All results below come from a machine-learned surrogate that estimates what the named method would give; none is a calculation or measurement. Some random noise has been added.

If ML-r2SCAN is used for one Li atom in an interstitial position in the interfacial region of C49-TiSi2 (C49)/SiGe(001) (remark: an idealized interface), the resulting bulk-to-interface transfer energy (dopant energy at the best interface site minus that in the semiconductor) is -0.59 eV.
Based on ML-r2SCAN, the segregation energy (negative when the best interface site is more stable than a site inside the semiconductor) for the Cu_i defect at the junction of Na and SiGe(110) (remark: an idealized interface) is estimated at about -1.0 eV.
Going by ML-r2SCAN, the solute segregation energy (energy with the dopant at its preferred interface site less that with it in the semiconductor) for an interface between Li and Si(111) containing B on the Si sublattice (remark: an idealized interface) should be -0.63 eV.
Note that the ML-r2SCAN interface segregation energy (referenced to the dopant inside the semiconductor, negative if the best interface site attracts it) for interstitial Hf at the amorphous HfO2/Ge(001) interface (remark: an idealized interface; a learned potential made the glass) is -7.00 eV.
The ML-r2SCAN segregation energy per dopant atom for the Pt2Sn3/Si(111) interface with one Mn atom in an interstitial position (remark: an idealized interface) is -1.6 eV.
We report the ML-r2SCAN interface segregation energy for substitutional Zn on the Si site at the junction of ScSi (CrB type) and Si(111) (remark: an idealized interface) as -2.0 eV.
The entry for Al substituting for Si located at the Si(110)/Hf2Au (relaxed from COD 1510176) boundary (remark: an idealized interface) records the ML-r2SCAN segregation energy (minimum dopant energy over interface sites minus its energy within the semiconductor) as about -1.3 eV.
ML-r2SCAN | one Ga atom in place of a host Si atom placed at the WNi4-on-Si(111) interface (remark: an idealized interface) | interface segregation energy | about -0.8 eV
Note that the ML-r2SCAN interfacial dopant segregation energy for the TiAl/Si(001) interface with the Al interstitial (remark: an idealized interface) is about -2.58 eV.
[ML-r2SCAN] The interfacial dopant segregation energy for interstitial Al at the buried interface of Sr-covered Si(111) (remark: an idealized interface) is about -2.9 eV.
Note that the ML-r2SCAN dopant segregation energy (positive if the dopant prefers the semiconductor interior to every interface site) for interstitial Zr where LaGe (relaxed from COD 7222537) meets Si(110) (remark: an idealized interface) is -2.7 eV.
When one S atom in an interstitial position at the plane of contact between NiAs2 and Si(001) (remark: an idealized interface) is treated with ML-r2SCAN, the segregation energy per dopant atom is -3.6 eV.
